## Cu2BeSiTe4 (I-4)
ML-HSE results
predicted band gap: 1.29 eV

## amorphous Fe69Na18Sr13 oxide
ML-r2SCAN with HSE06's shift results
remark: a learned potential made the glass; this method failed a lab check
predicted Tauc gap: 4.03 eV